Machine-learning estimates, not calculations

crystal, functional, remark, ideal work of separation [J m-2]
Pd4S(001) [P-421c]/NaLuS2(0001) [R-3m] junction, estimated r2SCAN+rVV10, this method failed a lab check: work of separation, 1